Estimated by a model fitted to DFT

ML-estimated HSE06 hybrid DFT predicts that Mg replacing Ga complexed with Re replacing Ga in wurtzite gallium mononitride (P6$_{3}$mc) (remark: shallow levels aren't counted) has a (2+/+) CTL above the VBM of 1.1 eV. ML-predicted HSE06 hybrid DFT gives Re replacing Mg complexed with the Li interstitial in rock-salt magnesium monoxide (remark: shallow levels aren't counted) an acceptor ionization energy (0/-) of 6.28 eV. ML-predicted HSE06 hybrid DFT gives Sb on Si's site next to interstitial Cr in diamond cubic Si (Fd-3m) (remark: shallow levels aren't counted) a (2+/+) CTL above the VBM of 0.7 eV. ML-HSE06 hybrid DFT gives C replacing O complexed with Mn replacing Ga in monoclinic gallia (remark: shallow levels aren't counted) a (3+/2+) CTL above the VBM of 2.53 eV. ML-estimated HSE06 hybrid DFT predicts that Ge replacing Y complexed with Li replacing Y in C-type yttrium(III) oxide (remark: shallow levels aren't counted) has an acceptor ionization energy (0/-) of 1.29 eV. ML-HSE06 hybrid DFT gives Ga replacing Ge complexed with Li replacing Ge in tetragonal germanium oxide (remark: shallow levels aren't counted) a (-/2-) CTL above the VBM of 1.35 eV. ML-predicted HSE06 hybrid DFT gives As on the Ga site complexed with Cl replacing As in zinc-blende gallium monoarsenide (F$\bar{4}$3m) (remark: shallow levels aren't counted) a (+/0) CTL above the VBM of 0.92 eV. ML-estimated HSE06 hybrid DFT predicts that Ca replacing Al complexed with Cd replacing La in rhombohedral lanthanum aluminum oxide (remark: shallow levels aren't counted) has a (-/2-) CTL above the VBM of 0.98 eV.